A fitted model's guesses:

## MnCo7 in Fm-3m, Co migration by the vacancy mechanism, path: the easiest
ML-r²SCAN on a learned potential's paths results
migration barrier: 0.94 eV

## LaYCN2O2 in P-1, O migration by the vacancy mechanism, charge: -2, path: the easiest
ML-r²SCAN on a learned potential's paths results
migration barrier: 0.70 eV

## MnReGe in P4/nmm, Re migration by the interstitial mechanism, path: the easiest
ML-r²SCAN on a learned potential's paths results
migration barrier: 0.99 eV

## Ca$_6$PdS$_8$ in Fm-3m, v$_{\mathrm{Ca}}$ migration, ion charge: 2, path: the easiest
ML-HSE06 on a learned potential's paths results
migration barrier: 0.98 eV

## Ca$_3$CdSe$_4$ in P-43m, v$_{\mathrm{Ca}}$ migration, ion charge: 2, path: the easiest
ML-HSE06 on a learned potential's paths results
migration barrier: 0.60 eV

## Ge$_3$O$_2$Te in Immm, v$_{\mathrm{Ge}}$ migration, path: the easiest
ML-r²SCAN+rVV10 on a learned potential's paths results
migration barrier: 0.94 eV

## BaCdO$_2$ in P-4m2, v$_{\mathrm{Cd}}$ migration, ion charge: 2, path: the easiest
ML-HSE06 on a learned potential's paths results
migration barrier: 1.31 eV

## Zr$_2$Ge in P6$_3$/mmc, migration of the Zr interstitial, path: the easiest
ML-r²SCAN on a learned potential's paths results
migration barrier: 0.68 eV

## Sr$_2$Ti$_7$O$_{16}$ in R-3, v$_{\mathrm{O}}$ migration, ion charge: -2, path: the easiest
ML-r²SCAN on a learned potential's paths results
migration barrier: 0.90 eV

## ScTe$_3$ in Cmcm, v$_{\mathrm{Sc}}$ migration, path: the easiest
ML-r²SCAN+rVV10 on a learned potential's paths results
migration barrier: 1.59 eV

## Hf$_5$Si$_3$ in C222, v$_{\mathrm{Hf}}$ migration, path: the easiest
ML-r²SCAN on a learned potential's paths results
migration barrier: 2.01 eV

## Rb4KReO6 in Pmmm, K migration by the vacancy mechanism, charge: 2, path: the easiest
ML-HSE06 on a learned potential's paths results
migration barrier: 0.78 eV

## V$_2$B$_3$ in Cmcm, Va$_{\mathrm{B}}$ migration, path: the easiest
ML-r²SCAN on a learned potential's paths results
migration barrier: 1.02 eV

## Rb2SnCl4 in P4/mmm, Rb migration by the vacancy mechanism, charge: 1, path: the easiest
ML-HSE06 on a learned potential's paths results
migration barrier: 0.30 eV

## CsSnAuI$_2$Cl$_2$ in P-1, v$_{\mathrm{I}}$ migration, ion charge: -1, path: the easiest
ML-r²SCAN+rVV10 on a learned potential's paths results
migration barrier: 0.51 eV

## Hf$_5$Cu$_9$Sn$_6$C in R-3m, migration of the Cu interstitial, path: the easiest
ML-r²SCAN on a learned potential's paths results
migration barrier: 0.53 eV

## changchengite (IrBiS), v$_{\mathrm{S}}$ migration, ion charge: -2, path: the easiest
ML-r²SCAN on a learned potential's paths results
migration barrier: 3.23 eV

## BaMoO4 in P21/m, Mo migration by the vacancy mechanism, charge: 2, path: the easiest
ML-HSE06 on a learned potential's paths results
migration barrier: 1.59 eV

## CaMgCdAs$_2$ in P3m1, migration of the Mg interstitial, ion charge: 3, path: the easiest
ML-r²SCAN+rVV10 on a learned potential's paths results
migration barrier: 0.79 eV

## VSi in Cmcm, Va$_{\mathrm{Si}}$ migration, path: the easiest
ML-r²SCAN on a learned potential's paths results
migration barrier: 0.49 eV

## C$_7$H$_{12}$Cl$_3$NO$_4$ in P-1, v$_{\mathrm{O}}$ migration, ion charge: -2, path: the easiest
ML-r²SCAN on a learned potential's paths results
migration barrier: 0.85 eV

## YGa$_2$ in I4/mmm, v$_{\mathrm{Y}}$ migration, path: the easiest
ML-r²SCAN on a learned potential's paths results
migration barrier: 1.65 eV

## CsMnIrH$_6$ in P3m1, migration of the H interstitial, path: the easiest
ML-HSE06 on a learned potential's paths results
migration barrier: 0.54 eV

## CuRuO$_4$ in P2/c, v$_{\mathrm{O}}$ migration, ion charge: -2, path: the easiest
ML-r²SCAN on a learned potential's paths results
migration barrier: 0.79 eV